Formula	Symmetry	Method	m*_DOS,h [m_e]
tetragonal Cs2Be6S7	#102	ML-r2SCAN+rVV10	2.8
CaNaAs	P4/nmm	ML-DFT (r2SCAN)	1.9
tetragonal RbCaH2F	#123	ML-DFT (r2SCAN)	2.3
rhombohedral Ca3BiRhO6	#167	ML-DFT (r2SCAN)	3.7
rhombohedral K4MnGd2Br12	#166	ML-r2SCAN+U+rVV10	3.6
monoclinic La3Si2O8Cl	#15	ML-DFT (r2SCAN)	7
Lu2Si2O7	R32	ML-DFT (r2SCAN)	7
BeCo2O4	Pnma	ML-r2SCAN+U	12
triclinic Cs3SbP2Br3F9	#2	ML-DFT (r2SCAN)	8
monoclinic Na2TcCl6	#14	ML-r2SCAN+rVV10	6
orthorhombic titanyl bromide	#71	ML-r2SCAN+rVV10	1.8
monoclinic C6H15N3O9	#4	ML-r2SCAN+rVV10	10
Ba2Cd3F12	P-1	ML-r2SCAN+U	9
triclinic Ba3Gd7Cr7Ti3O30	#1	ML-r2SCAN+U	7
tetragonal TiSn2O4	#135	ML-DFT (r2SCAN)	1.4
cubic NaSrHfSbO6	#216	ML-DFT (r2SCAN)	7
triclinic C18Li24CuN6O10	#2	ML-r2SCAN+rVV10	7
hexagonal dithallium tritelluride	#169	ML-r2SCAN+rVV10	2.3
monoclinic MgCa5S6	#12	ML-DFT (r2SCAN)	1.6
Al2In2Ga17Ge9N33	P-1	ML-DFT (r2SCAN)	2.8
orthorhombic HfSn2O6	#36	ML-r2SCAN+rVV10	2.8
monoclinic AgSnF5·H2O	#7	ML-DFT (r2SCAN)	18
K4Pa3NpN8	R-3m	ML-DFT (r2SCAN)	7
rhombohedral RbKHfS3	#160	ML-r2SCAN+rVV10	2.0
K2BrLiF8	Immm	ML-DFT (r2SCAN)	13
orthorhombic YMgTlTe3	#63	ML-r2SCAN+rVV10	1.0
orthorhombic KTmSe2	#51	ML-r2SCAN+rVV10	1.2
tetragonal YGdSn30O32	#123	ML-DFT (r2SCAN)	1.7
orthorhombic BaGa2UCl8	#47	ML-r2SCAN+rVV10	2.2
orthorhombic KLaNb2O7	#38	ML-r2SCAN+rVV10	6
C14H28Co3N6O20As4	P-1	ML-r2SCAN+rVV10	13
triclinic CaY8MnNi3F37	#2	ML-r2SCAN+U	12